Estimates for ideal, clean interfaces

I4_1/amd YVO4(100) deposited on P-6m2 InSe(0001) / estimated r2SCAN+rVV10 / work of separation per unit area: 0.3 J/m2
Pnma ZrPtGe(001) deposited on C2/c LaNbO4(22-1) / estimated r2SCAN+rVV10 (remark: this method failed a lab check: work of separation) / work of separation per unit area: 1.6 J/m2
P4/mmm BaNb4O6(100) on P4/nmm LaCuOSe(100) / estimated r2SCAN+rVV10 (remark: this method failed a lab check: work of separation) / work of separation per unit area: 1.7 J/m2
Fm-3m ScSe(100) on Fd-3m YPt2(111) / estimated r2SCAN+rVV10 / work of separation per unit area: 2.1 J/m2